crystal, symmetry, system, functional, heat of solution from its element [eV]
Mn (manganese metal), "P4₁32, #213", isolated Sn solute atom, ML-r2SCAN meta-GGA, -0.1